Surrogate-model predictions

Compound; Space group; Case; Method; Remark; Result
monoclinic hafnium dioxide; P21/c; complex of hafnium-site niobium and an interstitial beryllium atom; ML-HSE; shallow levels aren't counted; trap level Et − Ev (3+/2+) 3.25 eV
rutile titanium(IV) oxide; P42/mnm; complex of titanium-site niobium and titanium-site strontium; ML-estimated HSE; shallow levels aren't counted; trap level Et − Ev (+/-) 0.67 eV
HfSiO4 (hafnium(IV) silicate); I41/amd; complex of silicon-site beryllium and oxygen-site chlorine; ML-estimated HSE; shallow levels aren't counted; trap level Et − Ev (-/3-) 7.21 eV
monoclinic gallia; -; complex of oxygen-site iodine and gallium-site magnesium; ML-HSE; shallow levels aren't counted; trap level Et − Ev (2+/+) 0.99 eV